Estimates, from a fitted model

Columns: ML-estimated Debye temperature [kelvins]; ML-estimated average volume per atom [Å³]; ML-estimated linear expansion coefficient [10⁻⁶ K⁻¹]
LuB$_{20}$V$_{2}$: 900, 8.1, 5.5
Ca0.66Sr0.34Pd3P: 230, 17.0, 15
EuVBi$_{2}$: 160, 27, 16
Mg(ZrPb)6: 240, 23, 12
CaCo$_{1.84}$As$_{1.8}$Si$_{0.2}$: 290, 16.4, 16
Pr(Sb$_{3}$P)$_{4}$: 220, 27, 13
Li$_{3}$Zn$_{2}$Sb$_{0.99}$Ru$_{0.01}$O$_{6}$: 520, 9.6, 17
TbBi$_{2}$P: 150, 27, 14
ScSb$_{4}$: 220, 27, 14
Nb0.09Ni0.91: 430, 11.4, 12
Sm$_{2}$Hf$_{2}$O$_{7}$: 460, 13.5, 8
Fe$_{0.9}$Ni$_{0.1}$As: 410, 13.9, 14
Ir$_{2}$S$_{15}$Br$_{15}$: 130, 29, 30
HfSiRh: 340, 15.6, 9
PO$_{0.316}$As$_{1.264}$Se$_{0.39}$: 210, 23, 15
TmNiN$_{2}$: 410, 11.1, 10